Properties predicted by machine learning (not simulated directly).

Q: What does ML-r2SCAN+rVV10 give for BiScTe3 in No. 160?
A: The S-wave velocity V_S is 1.71 km/s.